Estimates from a network trained on simulations for possibly hypothetical materials (not simulated directly):

Task: estimate the ML-r²SCAN result for Pt5InAu (P-4m2).
Answer: vm 1.83 km/s

Q: What does ML-r²SCAN give for Hf2SnC (hafnium tin carbide) (R3m)?
A: The vm is 3.18 km/s.